These calculated values have been blurred a little, so none is exact

alpha-Al2O3 (R-3c), nearest-neighbor pair of a Cu_i interstitial and carbon at an oxygen site
functional: approximate HSE06
remark: C_O–Cu_i(+5) can rearrange into a lower defect; C_O–Cu_i(+5) may not be converged; the host may rearrange around C_O–Cu_i(+5); a level of C_O–Cu_i may be missing
binding energy of the complex formed via C_O(+3) + Cu_i(+2) → C_O–Cu_i(+5): -0.93 eV

monoclinic HfO2, complex of lutetium substituting for hafnium and a N_O substitution
functional: approximate HSE06
binding energy of the complex formed via Lu_Hf(-1) + N_O(-1) → Lu_Hf–N_O(-2): -0.18 eV

wurtzite GaN, Fe replacing a Ga atom paired with Mg in place of one Ga atom
functional: approximate HSE06
fixed-charge binding energy (q = -1): 0.35 eV